About these data: all values are estimated by a machine-learned model of the named method and are neither calculated nor measured. Some random noise has been added.

For the work of adhesion (energy per area to part the interface into relaxed surfaces, leaving the impurity where the energy is lower) for the aluminum(001)/magnesium oxide (001) interface after the addition of phosphorus impurities at 5.1e14 cm⁻² (remark: this method failed a lab check: a work of adhesion's change between two substrates), the estimated r2SCAN+rVV10 value is 0.8 J/m2.
For reference, the estimated r2SCAN interfacial segregation energy (energy at the preferred interface site, taking the semiconductor interior as zero) for the Ta₂AlC (MAX phase)/silicon(001) heterointerface hosting substitutional bismuth (remark: an idealized interface) is about -0.6 eV.
Estimated r2SCAN work of separation (relaxed separated slabs minus the joined interface, per unit area, with the impurity on its preferred side) for silver(001) on strontium oxide (001) with fluorine at a dose of 9.1e14 cm^-2 between them (remark: not checked against measurements): about 0.92 J/m2.
For the best-site segregation energy of one vanadium atom in an interstitial position where lanthanum monogermanide meets SiGe(110) (remark: an idealized interface), estimated r2SCAN yields -2.03 eV.
For reference, the estimated r2SCAN segregation energy (negative when the best interface site is more stable than a site inside the semiconductor) for a single magnesium atom replacing Si at the interface that silicon(001) forms with calcium (remark: an idealized interface) is -2.5 eV.
For the 1NN complex of a single nitrogen atom replacing S with cadmium at a site normally held by W in 1L tungsten disulfide (remark: all defects neutral), we find the estimated HSE06 pairwise binding energy to be 0.9 eV.
[estimated r2SCAN] The relaxed work of adhesion for the rhodium(001)/scandium oxide (110) stack with 7.3 sulfur atoms per square nanometre between the layers (remark: not checked against measurements) is 0.4 J/m2.
Estimated HSE06 predicts the incremental interstitial binding energy for the chlorine interstitial bound to a complex of one vacancy and four Te on adjoining lattice sites in diamond-cubic germanium (Fd-3m, #227) (remark: all defects neutral) to be 1.1 eV.
If you need the capture energy (drop in energy on adding one neutral interstitial to the neutral cluster) for the nickel interstitial held at the dopant-decorated vacancy Ge3V in silicon (Si), estimated HSE06 gives about 3.38 eV.
Here the pair binding energy for neutral pair from neutral constituents (positive = bound) for a Fe–Pd defect pair (Fe_Si–Pdᵢ) in zinc-blende SiGe (an ordered alloy) is given by estimated HSE06 as 1.8 eV.
Using estimated r2SCAN, we find that the dopant segregation energy for beryllium on the Si sublattice at the Al₀.₆Ti₀.₄O₁.₇/silicon(001) interface (remark: an idealized interface; a learned potential made the glass) is -0.7 eV.
The value we adopt for the estimated HSE06 association energy for neutral pair from neutral constituents (isolated defects minus complex) of the complex formed by a Be-on-Ti substitution and a Ti interstitial (Be_Ti–Tiᵢ) in anatase (TiO₂) is about 5.3 eV.
Modelling a single phosphorus atom replacing Ge at the interface of bismuth (arsenic type) on germanium(001) (remark: an idealized interface) with estimated r2SCAN, one finds that the interfacial dopant segregation energy is -0.83 eV.
Entry for a Cl_{O}-Bi_{Ga} pair in beta-Ga₂O₃: estimated HSE06 complex binding energy (isolated defects minus complex) for neutral pair from neutral constituents = 0.0 eV.
